{"formula": "C18H14N2O5", "sg": "Cmc2_1", "xc": "ML-HSE", "predicted energy band gap [eV]": 3.25}
{"formula": "silver tetrachloropalladate(II)", "sg": "Pbca", "xc": "ML-HSE", "predicted energy band gap [eV]": 2.51}